Estimated by a model fitted to DFT

ML-predicted r2SCAN+rVV10 predicts that cubic Y2Ti2O7(100)/t-ZrO2(001) has a separation work of 2 J/m2.
ML-predicted r2SCAN+rVV10 predicts that rhombohedral Ca2PI(0001)/cubic ZnTe(110) has a separation work of 0.1 J/m2.
ML-predicted r2SCAN+rVV10 predicts that tetragonal TiAlN2(001) [rock salt (100)]/tetragonal SnO2(110) (remark: this method failed a lab check: work of separation) has a separation work of 2.5 J/m2.
ML-predicted r2SCAN+rVV10 gives cubic Ge(100)/orthorhombic PdSe2(001) a separation work of 0.9 J/m2.
ML-predicted r2SCAN+rVV10 predicts that Pm-3m TbHg(100) on C2/m ZnV2O6(201) (remark: this method failed a lab check: work of separation) has a separation work of 3.5 J/m2.
ML-predicted r2SCAN+rVV10 gives hexagonal MgTe(10-10)/orthorhombic ZnSb(001) a separation work of 0.3 J/m2.
ML-predicted r2SCAN+rVV10 gives α-Ti3SiC2(0001)/cubic Fe3O4(111) a separation work of 4.4 J/m2.
ML-predicted r2SCAN+rVV10 predicts that tetragonal SrS2(112)/cubic BaZrO3(100) has a separation work of 1.1 J/m2.
ML-predicted r2SCAN+rVV10 gives I4/mcm Ta2Ni(110) on Cmcm TaB(001) a separation work of 5.8 J/m2.
ML-predicted r2SCAN+rVV10 gives hexagonal Ti(0001)/hexagonal PrBr3(10-10) (remark: this method failed a lab check: work of separation) a separation work of 1 J/m2.
ML-predicted r2SCAN+rVV10 predicts that hexagonal Re(0001)/cubic TaN(100) has a separation work of 4 J/m2.
ML-predicted r2SCAN+rVV10 predicts that cubic BaMoO3(100)/cubic Fe(110) has a separation work of 2.8 J/m2.
ML-predicted r2SCAN+rVV10 gives orthorhombic CuSe2(101)/cubic GaSb(110) (remark: this method failed a lab check: work of separation) a separation work of 0.7 J/m2.
ML-predicted r2SCAN+rVV10 predicts that monoclinic BaBiO3(10-1)/orthorhombic RuP2(010) has a separation work of 2 J/m2.
ML-predicted r2SCAN+rVV10 gives proustite Ag3AsS3(11-20)/chalcopyrite CuAlTe2(001) a separation work of 0.5 J/m2.
ML-predicted r2SCAN+rVV10 gives MgCu2-type HfMo2(110)/delafossite PtCoO2(0001) a separation work of 6.8 J/m2.
ML-predicted r2SCAN+rVV10 gives D0a Cu3Al(100)/trigonal Ti6O(10-10) a separation work of 3.5 J/m2.
ML-predicted r2SCAN+rVV10 gives tetragonal Ba2Nb5O9(001)/hexagonal WN(10-10) a separation work of 2.6 J/m2.
ML-predicted r2SCAN+rVV10 gives tetragonal CdZnTe2(100) [zincblende (110)]/monoclinic BaBiO3(111) a separation work of 0.9 J/m2.
ML-predicted r2SCAN+rVV10 gives RuAl(110) on GaPO4(01−12) (berlinite structure) (remark: this method failed a lab check: a work of adhesion's change between two substrates) an ideal work of separation (W_sep) of 1.4 J/m2.
ML-predicted r2SCAN+rVV10 gives hexagonal Ta2GaC(0001)/cubic Rb2S(110) (remark: this method failed a lab check: work of separation) a separation work of 1.2 J/m2.
ML-predicted r2SCAN+rVV10 predicts that TiSi2(001) [Cmcm]/hexagonal ScB2(11-20) has a separation work of 3.2 J/m2.
ML-predicted r2SCAN+rVV10 predicts that cubic ZrRh3(110)/cubic Ge(100) (remark: this method failed a lab check: work of separation) has a separation work of 3.6 J/m2.
ML-predicted r2SCAN+rVV10 gives CsCl-type TbMg(100)/body-centered cubic Nb(100) a separation work of 2.9 J/m2.